Machine-learning estimates, not calculations

compound; functional; remark; result
film of Os(10-11) (P63/mmc) on HoHg(100) (Pm-3m); ML-estimated r2SCAN+rVV10; -; separation work 4.1 J m⁻²
film of PdCu3(100) (Pm-3m) on Cu2ZnSnS4(100) (I-4); ML-estimated r2SCAN+rVV10; this method failed a lab check: work of separation; separation work 2 J m⁻²
film of Nb3Pt(111) (Pm-3n) on CaAgAs(10-10) (P-62m); ML-estimated r2SCAN+rVV10; this method failed a lab check: work of separation; separation work 3 J m⁻²
film of B6As(01-12) (R-3m) on MnPS3(001) (C2/m); ML-estimated r2SCAN+rVV10; -; separation work 1.1 J m⁻²
film of Nb2B3(010) (Cmcm) on Ni2In3(10-10) (P-3m1); ML-estimated r2SCAN+rVV10; -; separation work 3.6 J m⁻²
Pb(001)–ε-TaN-structured TaN(11−20) interface; ML-estimated r2SCAN+rVV10; this method has passed no lab check, and failed one on pairs that react; ideal work of separation (W_sep) 0.8 J m⁻²
F-43m TiPtGe(100) on P21/c As2Se3(010); ML-estimated r2SCAN+rVV10; -; separation work 1.1 J m⁻²
film of Ta2N(10-10) (P-31m) on PrHg(111) (Pm-3m); ML-estimated r2SCAN+rVV10; -; separation work 2.7 J m⁻²